Estimates, from a fitted model

For each compound: ML-estimated E_g [eV]; ML-estimated bulk modulus [GPa]; ML-estimated formation enthalpy per atom [eV/at.]; ML-estimated melting point [kelvin]; ML-estimated hardness [GPa]
K3B6Te10Cl: 1.76 19.4 -0.33 832 1.88
P4N3Cl11: 4.14 8.9 -0.71 304 0.96
Sr2Pd(NO4)2: 2.43 48.2 -1.47 1060 2.18
CaAlNbO5: 4.07 117 -3.23 1847 6.9
Cd5NiO6: 2.14 151 -1.30 1541 5.00
R-3m NaSmO2: 5.44 86 -3.03 2163 4.40
Ba2SmTaS6: 1.59 68 -2.00 1898 2.82
Cs3Rb2Sb9Se16: 1.39 19.4 -0.59 830 0.68
Ni0.98Nb0.02O: 3.74 189 -1.28 2168 5.9
P-1 CsSbBrF3: 4.18 14.1 -2.27 589 0.86
Dy4Te3Se4: 0.97 51 -1.77 1671 2.16
Ho0.8Lu0.2TeO4I: 2.88 52 -2.09 1351 3.86
KV3(SO6)2: 1.85 45.4 -2.11 1078 5.2
Eu3Nb3As4Se18: 1.00 41.5 -0.85 1092 1.95
Mg2GeS4: 3.15 56 -1.19 1392 3.30
In1.49Ga0.51HgSe4: 1.57 35.7 -0.57 1114 1.73
Sr2YGaS5: 3.18 55 -2.01 1546 3.43
KNNi: 0.86 41.0 -0.14 1134 3.54
Ga2SbTe4Br0.25Cl6.75: 2.00 16.0 -0.81 534 0.89
GdMgPO: 2.27 97 -2.34 2131 6.8
RbCdH3: 3.86 19.0 -0.13 589 1.29
Tl2W0.9Te0.1Cl6: 1.69 18.7 -1.10 705 0.92
H0.1Li0.9GaO2: 5.36 85 -2.30 1670 5.8
Sr1.23Eu0.77GeS4: 2.32 44.2 -1.68 1440 2.39